Machine-learning estimates, not calculations

crystal, symmetry, case, method, remark, result
gallium nitride (GaN), -, complex formed by a titanium-for-gallium substitution and a barium-for-gallium substitution (Ti_Ga–Ba_Ga), ML-predicted HSE06 hybrid DFT, shallow levels aren't counted, charge-state transition level (+2/+1) under the CBM 3.03 eV
β-Si3N4, P63/m, Se on N's site next to interstitial Li, ML-estimated HSE06 hybrid DFT, shallow levels aren't counted, charge-state transition level (+2/0) under the CBM 2.26 eV
zinc-blende ZnS, F-43m, As on Zn's site next to F on S's site, ML-estimated HSE06 hybrid DFT, shallow levels aren't counted, charge-state transition level (0/-2) under the CBM 0.29 eV
2H-tungsten diselenide, -, complex formed by a gallium-for-tungsten substitution and a chlorine-for-selenium substitution (Ga_W–Cl_Se), ML-HSE06 hybrid DFT, shallow levels aren't counted, charge-state transition level (0/-1) under the CBM 1.31 eV
theta-alumina, -, complex formed by a sulfur-for-oxygen substitution and a sulfur-for-oxygen substitution (S_O–S_O), estimated HSE06 hybrid DFT, shallow levels aren't counted, charge-state transition level (+2/0) under the CBM 4.57 eV
rutile (titanium dioxide), -, complex formed by a zinc-for-titanium substitution and a lithium-for-titanium substitution (Zn_Ti–Li_Ti), ML-estimated HSE06 hybrid DFT, shallow levels aren't counted, charge-state transition level (-3/-5) under the CBM 2.27 eV
h-boron nitride, -, complex formed by a lutetium-for-boron substitution and a beryllium-for-boron substitution (Lu_B–Be_B), ML-predicted HSE06 hybrid DFT, shallow levels aren't counted, charge-state transition level (0/-1) under the CBM 3.32 eV
C, Fd-3m, B on C's site next to interstitial H, ML-HSE06 hybrid DFT, shallow levels aren't counted, charge-state transition level (-1/-2) under the CBM 0.25 eV
β-gallium oxide, -, complex formed by a gallium interstitial and an yttrium-for-gallium substitution (Ga_i–Y_Ga), estimated HSE06 hybrid DFT, shallow levels aren't counted, charge-state transition level (+3/+1) under the CBM 0.57 eV
diamond cubic Si, Fd-3m, Ag on Si's site next to interstitial Co, surrogate HSE06 hybrid DFT, shallow levels aren't counted, charge-state transition level (+1/0) under the CBM 0.75 eV
quartz (silica), "P3_221, #154", complex formed by lithium in an interstitial position and an aluminum-for-silicon substitution (Li_i–Al_Si), estimated HSE06 hybrid DFT, shallow levels aren't counted, charge-state transition level (+1/0) under the CBM 7.47 eV
bixbyite yttrium oxide, -, complex formed by an oxygen vacancy and a tin-for-yttrium substitution (V_O–Sn_Y), estimated HSE06 hybrid DFT, shallow levels aren't counted, charge-state transition level (-2/-3) under the CBM 0.57 eV